Properties predicted by machine learning for possibly hypothetical materials (not simulated directly)

[ML-r2SCAN+rVV10] RbTmS2 in R-3m, (10-11) surface: E_surf = 0.69 J/m2
[ML-HSE06+D3] InGa2Sn3S3 in R-3m: estimated band gap = 0.00 eV
[ML-r2SCAN] Zr4BeB7 in P-6m2: estimated band gap = 0.00 eV
[ML-r2SCAN] YAu on c-BN(110): interfacial energy per unit area (γ_int) = 2.66 J/m2
[ML-RPBE] Pd5Ir4 in I4/mmm, (301) surface: RPBE adsorption energy of OH = 0.45 eV
[ML-r2SCAN] Ag in P63/mmc, dilute limit of Ba doping: solution energy relative to the elemental solute = 0.87 eV
[ML-r2SCAN+rVV10] ordered HgI1.5Br0.5 in C2, at 300 K: lattice contribution to thermal conductivity in the isotopically pure limit = 0.302 W/(m·K)
[ML-r2SCAN] Sr12Be17O29 in F-43m: conduction-band effective mass = 0.59 m₀
[ML-r2SCAN] glassy P43Mo34B15Ta8 (remark: a learned potential made the glass): volumetric mass density = 7.26 g cm⁻³
[ML-HSE06+SOC] interface of InP with In0.5Al0.5As0.6875P0.3125, pseudomorphic on GaSb(001) (remark: this method failed a lab check): VBO (InP relative to In0.5Al0.5As0.6875P0.3125) = -0.10 eV
[ML-r2SCAN+rVV10] HoRh(110) grown on CuSbS2(001) (remark: this method failed a lab check): ideal work of separation (W_sep) = 2.22 J/m2
[ML-HSE06] Ca4SnO6 in Cmce: estimated band gap = 4.91 eV